ThO2 (P42/mnm), O migration by the interstitial mechanism, charge: 4, path: the easiest | ML-r2SCAN on a learned potential's paths | migration barrier 1.23 eV
Al₂In₄AgAs₅S₂ (P2₁, monoclinic), Ag vacancy (V_Ag) diffusion, ion charge: 1, path: the easiest | ML-r2SCAN+rVV10 on a learned potential's paths | migration barrier 1.06 eV
Pa₂Ti₅PtN₃ (C2/m, monoclinic), interstitial N (Nᵢ) diffusion, path: the easiest | ML-r2SCAN on a learned potential's paths | migration barrier 1.74 eV
platinum(II) nitrate (P2₁/c, monoclinic), Pt vacancy (V_Pt) diffusion, ion charge: 2, path: the easiest | ML-r2SCAN+rVV10 on a learned potential's paths | migration barrier 1.80 eV
CoMg (Pmma, orthorhombic), Co vacancy (V_Co) diffusion, path: the easiest | ML-r2SCAN on a learned potential's paths | migration barrier 1.07 eV
Pu2TaS6 (C2/m), S migration by the interstitial mechanism, path: the easiest | ML-r2SCAN+rVV10 on a learned potential's paths | migration barrier 0.55 eV
AgLuS₂ (R3̄m, rhombohedral), Ag vacancy (V_Ag) diffusion, ion charge: 1, path: the easiest | ML-r2SCAN on a learned potential's paths | migration barrier 0.37 eV
SbB₂CO₆ (P1̄, triclinic), B vacancy (V_B) diffusion, ion charge: 3, path: the easiest | ML-r2SCAN on a learned potential's paths | migration barrier 1.73 eV
BiCu₄O₄ (C2/m, monoclinic), interstitial Cu (Cuᵢ) diffusion, ion charge: 2, path: the easiest | ML-r2SCAN on a learned potential's paths | migration barrier 0.36 eV
cadmium bromide (Pnma, orthorhombic), interstitial Br (Brᵢ) diffusion, ion charge: -1, path: the easiest | ML-HSE06 on a learned potential's paths | migration barrier 0.19 eV
Lu₄Zr₃O₁₂ (P1, triclinic), interstitial Zr (Zrᵢ) diffusion, ion charge: -1, path: the easiest | ML-r2SCAN on a learned potential's paths | migration barrier 1.79 eV
BiZn₂S₂(AsS₄) (Pnma, orthorhombic), interstitial Zn (Znᵢ) diffusion, ion charge: 2, path: the easiest | ML-r2SCAN on a learned potential's paths | migration barrier 0.65 eV